a-S51Ge7Se42 was studied in ML-r2SCAN with HSE06's shift (remark: a learned potential made the glass; this method failed a lab check), where its predicted Tauc optical gap equals 1.93 eV. Within ML-r2SCAN meta-GGA, Zr15MnSi16 (space group Cm) is found to have a formation energy of -0.89 eV atom⁻¹. Within ML-r2SCAN on a learned potential's paths, Ga diffusion via vacancies in La2NiGa10 (space group I4/mmm) (path: the easiest) is found to have a migration energy of 0.33 eV. Within ML-r2SCAN meta-GGA, a dilute solid solution of bismuth in Ge (space group I41/amd) is found to have an impurity solution energy relative to its pure element of 1.21 eV. Within ML-r2SCAN meta-GGA, Eu2Re3C5 (space group C2) is found to have a bulk modulus B of 167 GPa. Within ML-r2SCAN meta-GGA, a dilute solid solution of bismuth in Hf (space group P63/mmc) is found to have an impurity solution energy relative to its pure element of -0.21 eV. The (101) surface of Cs2K4Zn2O5 (space group C2/m) was studied in ML-r2SCAN meta-GGA, where its surface formation energy equals 0.34 J m-2. Within ML-HSE06+SOC, the junction between InxGa1−xAs (x = 0.75) and In0.25Ga0.75As0.75Sb0.25, strained to In0.125Al0.875As (001) (remark: this method failed a lab check) is found to have a conduction band discontinuity ΔEc (positive if higher in In0.25Ga0.75As0.75Sb0.25) of 0.35 eV. The (001) surface of In2W2O5 (space group Immm) was studied in ML-RPBE, where its Ead of H using RPBE equals 0.28 eV. The (0001) surface of Y2Ir12P7 (space group P-3) was studied in ML-r2SCAN meta-GGA, where its surface formation energy equals 1.52 J m-2. Within ML-r2SCAN meta-GGA, La2Ga15Al2 (space group R-3m) is found to have a predicted band-gap energy of 0.00 eV. Within an ML model of a dielectric-dependent hybrid+SOC, the junction between BaxSr1−xTiO3 (x = 0.5) and calcium zirconate, strained to BaSn0.5Ge0.5O3 (001) (remark: this method failed a lab check) is found to have a conduction band discontinuity ΔEc (positive if higher in CaZrO3) of 2.15 eV. Within ML-HSE06+SOC, the junction between InxGa1−xAs (x = 0.0625) and GaAs1−xSbx (x = 0.1875), strained to GaAs (110) (remark: this method failed a lab check) is found to have a valence band discontinuity ΔEv (positive if higher in In0.0625Ga0.9375As) of -0.28 eV. Within ML-r2SCAN with HSE06 band edges, In on the Ga site in ScGa7N8 (space group Cm) (remark: further charges may be stable) is found to have a transition level ε(0/-1) measured from the VBM of 3.85 eV. Cu on the Zn site in Zn3In2Se6 (space group R3) (in the growth regime where the defect forms most readily) was studied in ML-r2SCAN+rVV10 with HSE06 band edges (remark: further charges may be stable), where its midgap formation energy equals 0.30 eV. Within ML-r2SCAN meta-GGA, the a-SiO2/a-HfO2 heterostructure with a ternary oxide interlayer of 75 cation% Zr and 25 cation% Bi (remark: a learned potential made the glass; this method failed a lab check; the HfO2 is largely crystalline) is found to have a threshold voltage shift ΔVth of -0.282 V. amorphous 94SiO2–6HfO2 (mol%) was studied in ML-r2SCAN+rVV10 (remark: a learned potential made the glass), where its mass density ρm equals 2.54 g/cm³. Within ML-HSE06 hybrid DFT, a-As51Si6Te32Ga11 (remark: a learned potential made the glass) is found to have a predicted Eg excluding tail states of 1.53 eV. Within ML-r2SCAN+rVV10, Ti(NO3)2(OH)·3H2O (space group P-1) is found to have a formation energy of -1.13 eV atom⁻¹. Within ML-r2SCAN+rVV10, a-Ta42Ga26Te26Se6 (remark: a learned potential made the glass) is found to have a Young's modulus of 69 GPa. Ti2TcRh (space group Pbcm) was studied in ML-r2SCAN meta-GGA, where its predicted band-gap energy equals 0.00 eV. Ba4Ca2Te3Se3 (space group Pc) was studied in ML-r2SCAN and r2SCAN+rVV10, where its static k value equals 12.1. Within ML-r2SCAN meta-GGA, the (100) surface of V3Zn2Se5S4 (space group P2221) is found to have an E_vac − EF of 5.67 eV. Within ML-HSEsol, NdAgCl4 (space group C2/c) is found to have a static k value of 8.7. Within ML-r2SCAN+rVV10 with HSE06 band edges, P42/mnm tin dioxide (100)/Fd-3m cobalt aluminate (100) is found to have a valence band discontinuity ΔEv (positive if higher in SnO2) of -1.37 eV. FrAg3Mg(CN)6 (space group P312) was studied in ML-r2SCAN meta-GGA, where its hole mass equals 2.00 m_0. a-As63Se37 was studied in an ML model of a learned potential, where its ρ_mass equals 4.35 g/cm³. Within ML-r2SCAN meta-GGA, HoCoFe4 (space group Cmmm) is found to have a r2SCAN plasma frequency of 4.21 eV. Within an ML model of a learned potential, a-Si27S32Se41 is found to have a ρ_mass of 2.51 g/cm³. the junction between AlxGa1−xP (x = 0.5625) and Zn0.5625Mg0.4375S0.125Se0.875, strained to AlAs0.5P0.5 (001) was studied in ML-HSE06+SOC (remark: this method failed a lab check), where its conduction band discontinuity ΔEc (positive if higher in Zn0.5625Mg0.4375S0.125Se0.875) equals 0.21 eV. La6GeAsN (space group Cm) was studied in ML-r2SCAN meta-GGA, where its formation energy equals -0.96 eV atom⁻¹. BL Cs2Pd(OH)6 was studied in ML-r2SCAN+rVV10 (remark: this method failed a lab check), where its energy per unit area required to separate the layers equals 0.494 J m-2.